Machine-learning estimates, not calculations

ML-r2SCAN+rVV10 predicts that a cubic Si(100)/cubic Li2S(110) stack has a work of separation of 1.1 J/m2.